Surrogate-model predictions

| compound | symmetry | system | functional | result |
|---|---|---|---|---|
| polar orthorhombic HfO2 | - | W at a Hf site next to an O vacancy | estimated HSE06 | binding energy (positive if they attract) (between neutral defects) 0.81 eV |
| silicon | - | Al substituting for Si immediately neighbouring one Na atom in an interstitial position | ML-predicted HSE06 | binding energy with the Fermi level at the conduction band's bottom 0.57 eV |
| α-Al2O3 | - | complex of substitutional Si on the Al sublattice and a Si atom occupying an Al site | ML-HSE06 | binding energy of the -2 complex 1.38 eV |
| 4H-SiC | - | B_C-F_i pair | ML-estimated HSE06 | complex binding energy for total charge 0 1.9 eV |
| Hf0.5Zr0.5O2 in hafnia's polar orthorhombic form, with Hf and Zr in alternate (001) planes | - | In-on-Zr substitution directly beside Si at a site normally held by Hf | ML-estimated HSE06 | pair binding energy for a Fermi level at mid-gap 0.33 eV |
| α-quartz SiO2 | - | substitutional Sc on the Si site in the first coordination shell of interstitial Cu | ML-predicted HSE06 | fixed-charge binding energy (q = 0) 1.56 eV |
| rutile SnO2 | P42/mnm | Sn vacancy beside Si at an O site | estimated HSE06 | fixed-charge binding energy for Si_O(0) + v_Sn(-1) → Si_O–v_Sn(-1) 6.83 eV |
| rhombohedral perovskite LaAlO3 | - | complex of lithium on the aluminum site and nitrogen on the oxygen site | estimated HSE06 | equilibrium binding energy at the conduction band's bottom -0.65 eV |
| germanium | - | Au_Ge-O_i pair | surrogate HSE06 | binding energy of the complex formed via Au_Ge(0) + O_i(0) → Au_Ge–O_i(0) 0.45 eV |
| wurtzite GaN | - | interstitial C and Ge occupying one Ga site side by side | ML-estimated HSE06 | fixed-charge binding energy (q = +1) 0.15 eV |
| cubic diamond (carbon) | - | complex of a substitutional vanadium dopant and an interstitial Ni atom | ML-predicted DFT-HSE06 | Eb ((vanadium_C-Niᵢ)²⁺ from vanadium_C¹⁺ + Niᵢ¹⁺, energy cost of separating the pair) -0.15 eV |
| InGaZnO4 | P2/m | nearest-neighbour configuration of Ga occupying one O site and the Fe-on-In substitution, an ordered alloy | surrogate HSE06 | complex binding energy with E_F at the valence band's top 0.76 eV |
| wurtzite ZnO | - | B on Zn's site next to S on O's site | ML-HSE06 | Fermi-level-dependent binding energy at mid-gap 0.39 eV |
| wurtzite AlN | P63mc | As_N-As_N complex | surrogate HSE06 | complex binding energy, As_N(+1) + As_N(+1) → As_N–As_N(+2) 1.31 eV |
| β-Si3N4 | P63/m | interstitial K and the Cd-on-Si substitution on neighbouring sites | ML-predicted HSE06 | pair binding energy (Cd_Si(-2) + K_i(-1) → Cd_Si–K_i(-3)) -0.08 eV |
| bulk 2H-MoS2 | - | complex of an Y_Mo substitution and interstitial hydrogen | ML-HSE06 | binding energy when E_F lies at mid-gap 1.26 eV |
| monoclinic ZrO2 | - | nearest-neighbor pair of titanium in place of one zirconium atom and sulfur in place of one oxygen atom | ML-estimated HSE06 | E_B (neutral) 0.64 eV |
| bixbyite In2O3 | - | Si on O's site next to a vacancy of O | ML-estimated HSE06 | binding energy of the complex formed via Si_O(-1) + v_O(+1) → Si_O–v_O(0) 1.48 eV |
| beta-Ga2O3 | - | Ga monovacancy and Mo occupying one Ga site side by side | ML-estimated HSE06 | binding energy (positive if they attract) (Mo_Ga(+2) + v_Ga(-1) → Mo_Ga–v_Ga(+1)) 2.12 eV |